Rough figures, taken from calculations and perturbed at random.

Modelling a vacancy of O next to interstitial H in cubic Y2O3 (Ia-3) with approximate HSE06 hybrid DFT, one finds that the metastable transition level above valence band (+3/+2) is about 2.6 eV.
The approximate r2SCAN meta-GGA metastable transition level above valence band (-3/-4) for O(i)–Si(Hf) in ordered Hf0.5Zr0.5O2 (Pc, an ordered alloy) (remark: some electrons of Si_Hf–O_i(-4) may be the host's own; Si_Hf–O_i(-4) may not be converged) is about 5.1 eV.
What does approximate r2SCAN meta-GGA give for the metastable transition level above valence band (+2/+1) of In(Cd)–Cl(Te) in CdTe (cadmium telluride)? 0.8 eV.
In the case of v(As)–N(As) in GaAs (gallium arsenide) (remark: N_As–v_As can rearrange into a lower defect), the metastable transition level above valence band (0/-1) from approximate HSE06 hybrid DFT is about 0.9 eV.
Approximate HSE06 hybrid DFT | Li(i)–C(O) in m-HfO2 | metastable transition level above valence band (+3/+2) | 2.66 eV
Method: approximate PBE0; property: metastable transition level above valence band (-3/-4); structure: v(O)–Ta(Hf) in ordered Hf0.5Zr0.5O2 (Pc, an ordered alloy); value: 6.28 eV.
